Estimated by a model fitted to DFT

ML-HSE06 predicts that the W_Hf-Zr_Hf complex in ferroelectric orthorhombic HfO2 has a pairing energy (W_Hf²⁺ + Zr_Hf⁰ ⇌ (W_Hf–Zr_Hf)²⁺, positive if bound) of 0.02 eV. estimated HSE06 predicts that the Si_In-Sr_In complex in CuAu-type InGaAs2 (an ordered alloy) has a pairing energy (Fermi energy at mid-gap, positive if bound) of 0.42 eV.